README: all listed values are machine-learned estimates of what the stated method would give and should not be cited as calculations or measurements. Some random noise has been added.

[estimated HSE06] The binding energy (drop in energy from two distant neutral defects to one neutral pair) for an interstitial Ag atom and one Na atom in place of a host Si atom on neighbouring sites in SiGe, ordered as zinc blende (the real alloy is random) is 3.0 eV.
With exchange and correlation described by estimated HSE06, the neutral-interstitial binding energy for the Ru interstitial attached to a vacancy decorated with three Te on adjacent substitutional sites in Si (Fd-3m) is about 1.36 eV.
In the estimated HSE06 description of a defect pair in SiGe (F-43m) with one Sc atom in an interstitial position next to Cu substituting for Ge, the neutral binding energy (referenced to the two isolated neutral defects, positive if pairing is favoured) is 2.51 eV.
Density functional theory with estimated HSE06 puts the full dissociation energy (cost of separating the cluster into a vacancy and individual dopants, all neutral) for a vacancy whose nearest neighbours include one As and three Ga in Ge (Fd-3m) at about 3.3 eV.
For a pair of adjacent defects in Si comprising one Zr atom in an interstitial position and a substitutional Bi atom (remark: all defects neutral), the defect-pair binding energy expected from estimated HSE06 is about 0.32 eV.
At the estimated HSE06 level, the binding energy for one Cu atom in an interstitial position directly beside O occupying one Si site in Si (Fd-3m) (remark: all defects neutral) is 2.0 eV.
For reference, the estimated HSE06 interstitial trapping energy (energy before capture minus energy after, neutral charge states throughout) for an extra Li atom between lattice sites attached to a complex of one vacancy and four As on adjoining lattice sites in Ge is 1.8 eV.
Within the estimated HSE06 approximation, the neutral binding energy (referenced to the two isolated neutral defects, positive if pairing is favoured) for an interstitial Sc atom and one Ag atom in an interstitial position side by side in silicon takes the value about 0.84 eV.
If you need the interstitial-to-cluster binding energy for interstitial S attached to a vacancy whose nearest neighbours include three Si in Ge (remark: all defects neutral), estimated HSE06 gives 3.75 eV.
Modelling a defect pair in SiGe, ordered as zinc blende (the real alloy is random) with a single Zr atom replacing Si next to one Ca atom in place of a host Ge atom with estimated HSE06, one finds that the binding energy (neutral pair relative to its separate neutral parts, positive if bound) is 2.6 eV.
Within the estimated HSE06 approximation, the binding energy (neutral pair relative to its separate neutral parts, positive if bound) for Ta substituting for Si in the first coordination shell of a single Y atom replacing Si in Si (Fd-3m) takes the value 3.6 eV.
As for a monovacancy with two N and one Al substituted in its first shell in Si (Fd-3m), the cluster binding energy (isolated neutral vacancy and dopants minus the neutral cluster) with estimated HSE06 comes out at 5.97 eV.
The entry for the dopant-decorated vacancy Al2SnV in Si records the estimated HSE06 total binding energy (fully separated minus clustered, neutral charge states throughout) as 3.76 eV.
The estimated HSE06 functional places the overall binding energy for the P2BV complex in silicon (remark: all defects neutral) at 4.3 eV.
The value we adopt for the estimated HSE06 pairwise binding energy of the first-neighbour pair formed by interstitial Li and interstitial Cr in SiGe, ordered as zinc blende (the real alloy is random) (remark: all defects neutral) is 0.84 eV.
The interstitial-to-cluster binding energy for the Pt interstitial attached to a single C2V defect in silicon (remark: all defects neutral), according to estimated HSE06, is 3.9 eV.
Property: binding energy; system: a defect pair in SiGe with Ag on the Ge sublattice next to Cr occupying one Si site (remark: all defects neutral); estimated HSE06 value: about 0.09 eV.
The entry for Ge (Fd-3m) containing the Zn interstitial attached to the vacancy-centred As4V cluster records the estimated HSE06 attachment energy (one extra neutral interstitial joining a neutral cluster, positive if bound) as 3.7 eV.
